Calculated results with some random noise added

monoclinic HfO2, C_O-C_O complex; approximate HSE06 (remark: a level of C_O–C_O may be missing); 0/-1 level relative to the VBM: 3.92 eV